rhombohedral Y₂CaGeO₆ in R3, Co-for-Ge substitution by ML-HSE06 hybrid DFT (remark: further charges may be stable) -> transition level above valence band (+1/0) 0.5 eV
tetragonal TaLaNaKO₅ in P4/nmm by ML-HSE06 hybrid DFT -> electronic permittivity 3.2
Pb(110)–single-layer MoSi₂N₄ interface by ML-r²SCAN+rVV10 -> unrelaxed work of separation 0.3 J/m²
triclinic Sn₂Bi₂S₅ in P1̄ by ML-r²SCAN and r²SCAN+rVV10 -> electronic permittivity 14
tetragonal CdZnSe₂ in I4̄2d, (110) slab by ML-r²SCAN+rVV10 -> ionization energy 6.0 eV
BaSr2Bi2 in P-3m1, Bi vacancy, in the growth that favours it most by ML-r²SCAN+rVV10 with HSE06 band edges (remark: further charges may be stable) -> formation energy with Fermi level in mid gap 1.1 eV
β-Al₀.₂₅In₀.₅Ga₁.₂₅O₃–β-(AlₓGa₁₋ₓ)₂O₃ (x = 0.75) heterointerface, (010) orientation, at the in-plane lattice constant of β-Ga₂O₃ by an ML model of a dielectric-dependent hybrid+SOC (remark: this method failed a lab check) -> hole barrier from the first layer into the second 0.3 eV
triclinic Hf₇Ag₁₄Ge₂Ru₃Pt₇ in P1, (001) slab by ML-r2SCAN meta-GGA -> adsorption energy of C by r2SCAN 4.0 eV
Ca5Se2As2 in Cmce, (100) surface, from the bulk band edges by ML-HSE06 hybrid DFT -> ionization energy 4.6 eV
monoclinic WMo₂AlCsO₁₁ in P2/c, (121) slab, from the bulk band edges by ML-HSE06 hybrid DFT -> ionization energy 8.8 eV
tetragonal vanadium (V) in I4₁/amd, Si as a dilute alloying solute by ML-r2SCAN meta-GGA -> heat of solution from its element -1.6 eV
TiN(001) on HfO2(001) (baddeleyite structure) by ML-r²SCAN+rVV10 (remark: this method failed a lab check) -> work of separation 1.4 J/m²
rhombohedral LiHf₂C₁₆S in R3̄m by ML-r2SCAN meta-GGA -> predicted band gap 0.0 eV
Pnnm CuSe2(101) on P63/mmc MnTe(11-20) by ML-r²SCAN+rVV10 with HSE06 band edges (remark: this method failed a lab check) -> electron barrier 1.0 eV
Si–Sb–S glass (20 at.% Si, 33 at.% Sb and 47 at.% S) by ML-r2SCAN meta-GGA (remark: a learned potential made the glass) -> static dielectric constant 12
monoclinic GaSrNaO₃ in Cc by ML-HSE06 hybrid DFT -> predicted band gap 4.6 eV